Rough figures, taken from calculations and perturbed at random

With approximate HSE06, we obtain for the Lu-Y pair (LuHf–YHf) in baddeleyite-type hafnium(IV) oxide an ε(2-/0) − Ev of 1.23 eV.